Values estimated by a neural network for materials that may not exist

* orthorhombic Cs2PdIBr3 (Amm2): ML-r2SCAN+rVV10 hole effective mass mh* 3.7 m_e
* tetragonal strontium peroxide (SrO2) (I4/mmm): ML-r2SCAN, averaged at 300 K, over all directions mean hole effective mass mh* 2.40 m_e
* monoclinic RbSeO2F (Cm): ML-r2SCAN+rVV10 hole effective mass mh* 2.41 m_e
* Li16MnBi2TeSe8 (P-1): ML-r²SCAN hole effective mass mh* 1.16 m_e
* SbPuI6 (C2/m): ML-r2SCAN+U+rVV10 hole effective mass mh* 4.2 m_e
* monoclinic In2Sn3Cl8 (C2/m): ML-r2SCAN+rVV10 hole effective mass mh* 1.43 m_e
* rhombohedral LiPb2InBr6 (R3): ML-r2SCAN+rVV10 hole effective mass mh* 1.73 m_e
* rhombohedral CsBiCo2Cl8 (R-3): ML-r2SCAN+U+rVV10 hole effective mass mh* 14.7 m_e